All values below are estimates from a machine-learned model of what the named method would give, not calculations or measurements. Some random noise has been added.

The ML-predicted r2SCAN value of the segregation energy per atom (most stable interface position minus a position inside the semiconductor) for a single Na interstitial at the interface that Si(001) forms with Tl (remark: an idealized interface) is about -2.1 eV.
If ML-predicted r2SCAN is used for one Ta atom in an interstitial position at the interface between ScP (relaxed from COD 2310238) and Si(001) (remark: an idealized interface), the resulting best-site segregation energy is -0.24 eV.
The entry for Ir(001) in contact with rutile-type RuO2(110) across an interface containing 11.5 atoms/nm² of C (remark: this method has passed no lab check, and failed one on pairs that react) records the ML-predicted r2SCAN+rVV10 relaxed work of separation as 3.21 J/m2.
The entry for the Te_C substitutional defect immediately neighbouring Nb on the C sublattice in diamond records the ML-predicted HSE06 pair dissociation energy (energy needed to split the neutral pair into isolated neutral defects) as about 1.7 eV.
Density functional theory with ML-predicted HSE06 puts the pair binding energy (neutral charge states, negative if unbound) for a complex of Na occupying one Si site and the Ga_Si substitutional defect at nearest-neighbour separation in 3C-SiC at about 0.17 eV.
The predicted segregation energy per atom (most stable interface position minus a position inside the semiconductor) for the H_i defect at the interface that Si(110) forms with Sc3In (remark: an idealized interface), using ML-predicted r2SCAN, is about -1.8 eV.
With the ML-predicted r2SCAN+rVV10 functional, the relaxed work of adhesion for YB2(10-11) (aluminium diboride structure) coated with NiAl(110), with 8.4e14 S atoms per square centimetre at the boundary (remark: this method has passed no lab check, and failed one on pairs that react) works out to 1.3 J/m2.
The ML-predicted HSE06 number for the pair binding energy (energy of the isolated neutral defects minus that of the neutral pair) of a complex of substitutional Ti on the Zn site and interstitial Li at nearest-neighbour separation in InGaZnO4 is 0.1 eV.
Checked the ML-predicted HSE06 neutral-state binding energy for the Mo interstitial immediately neighbouring one F atom in an interstitial position in tetragonal SrTiO3 and got 3.5 eV.
